{"formula": "orthorhombic PdCoCa2O5", "sg": "Cmc2_1", "xc": "ML-r²SCAN+U", "effective hole mass [m_e]": 5.3}
{"formula": "monoclinic MnSbAt4", "sg": "C2/m", "xc": "ML-r²SCAN+rVV10", "effective hole mass [m_e]": 0.70}
{"formula": "Ca6N3HCl2", "sg": "P-3m1", "xc": "ML-r²SCAN+rVV10", "effective hole mass [m_e]": 10.2}
{"formula": "triclinic YCaBaKTe4", "sg": "P1", "xc": "ML-r²SCAN+rVV10", "effective hole mass [m_e]": 0.64}
{"formula": "monoclinic Na2TeO4 (sodium tellurate(VI))", "sg": "C2/c", "xc": "ML-r2SCAN", "effective hole mass [m_e]": 8.8}
{"formula": "CaMgOS", "sg": "P63mc", "xc": "ML-r2SCAN", "effective hole mass [m_e]": 1.39}
{"formula": "YRhH6", "sg": "R-3m", "xc": "ML-r2SCAN", "effective hole mass [m_e]": 0.35}
{"formula": "triclinic CaAsOF5", "sg": "P1", "xc": "ML-r2SCAN", "effective hole mass [m_e]": 14.4}